Approximate values from a learned model for materials that may not exist (not simulated directly).

rhombohedral CoBr$_{2}$O$_{8}$ (R$\bar{3}$, #148) by ML-r2SCAN+rVV10 -> electron DOS effective mass 3 m_e